Surrogate-model predictions for materials that may not exist (not calculations)

Compound, Space group, Case, Method, Remark, Result
"melt-quenched amorphous In2O3–MgO (57.5 mol% In2O3, 42.5 mol% MgO)", -, -, ML-r²SCAN+rVV10, a learned potential made the glass, formation energy -2.02 eV/atom
IrPtCu2, R-3m, -, ML-PBEsol+SOC, -, phonon-limited resistivity at 300 K 7.8 μΩ cm
melt-quenched amorphous Ge39Si16Se34S11 (at.%), -, -, ML-r²SCAN+D3, a learned potential made the glass, estimated gap without tail states 1.47 eV
melt-quenched amorphous Bi52Ge11Si37 (at.%), -, -, ML-r²SCAN with HSE06's shift, a learned potential made the glass; this method failed a lab check, estimated Tauc gap 0.64 eV
La4PCS2, No. 10, -, ML-DFT-r2SCAN, -, plasma frequency 3.24 eV
Na2GaMoO4, No. 166, -, ML-r²SCAN+U, -, bulk modulus 129 GPa
CuPd(110) deposited on YAlO3(010) (orthorhombic perovskite type), -, -, ML-r²SCAN+rVV10 with HSE06 band edges, -, electron barrier 4.40 eV
columbite MgNb2O6(010) covered by tetragonal PdS(110), -, -, ML-r²SCAN+rVV10 with HSE06 band edges, -, valence offset (film less substrate) 2.20 eV
CuAl2O4, No. 91, (1 1 0) face, ML-r²SCAN+U, -, surface energy 1.43 J/m²
melt-quenched amorphous Sr0.62Al0.26B0.12O0.74N0.3, -, -, ML-r²SCAN+rVV10, a learned potential made the glass, formation energy -2.50 eV/atom
Cd2Ge3O8, No. 12, "Ge–Cd antisite pair, charge: 0", ML-DFT-r2SCAN, -, energy to exchange two nearby atoms 3.07 eV
Sc8TePd4Se, No. 1, -, ML-DFT-r2SCAN, -, bulk modulus 85 GPa
β-(Al0.375Ga0.625)2O3/β-Al0.25In0.25Ga1.5O3 interface grown on β-Al0.25Ga1.75O3(−201), -, -, an ML model of a dielectric-dependent hybrid+SOC, this method failed a lab check, electron barrier from the first layer into the second -0.50 eV
La3Pd4Cu7, C2/m, (20-1) surface, ML-r²SCAN+rVV10, -, work function 3.47 eV
Ca2Cu5Pt, No. 63, (1 5 0) face, ML-DFT-r2SCAN, -, work function 3.39 eV
Ba3ZrSe5, No. 140, "(2 1 0) face, from the bulk band edges", ML-r²SCAN+rVV10, -, ionization energy 4.13 eV
melt-quenched amorphous Ge29As18Se53 (at.%), -, -, ML-r²SCAN+rVV10, a learned potential made the glass, Young's modulus 20.7 GPa
Ca6AlGaN6, No. 176, "neutral missing nitrogen atom, N-rich", ML-DFT-r2SCAN, -, formation energy 2.14 eV
orthorhombic Sr2SnS4(100) covered by α-Mg3Sb2(0001), -, -, ML-r²SCAN+rVV10 with HSE06 band edges, -, valence offset (film less substrate) 2.97 eV
crystalline Au3Mo on amorphous Al2O3, -, -, ML-DFT-r2SCAN, a learned potential made the glass; this method failed a lab check, effective work function 4.89 eV
TiAl5, No. 182, -, ML-DFT-r2SCAN, -, phonon-limited resistivity at 300 K 16.6 μΩ cm
RbTl6Cd4Sn3SbTe18, No. 82, -, ML-r²SCAN+rVV10, -, estimated band gap 0.59 eV
amorphous W49Se27Si20Ge4 oxide, -, -, ML-r²SCAN+rVV10, a learned potential made the glass, density 4.63 g/cm³
VCu3As2, No. 72, -, ML-DFT-r2SCAN, -, plasma frequency 1.80 eV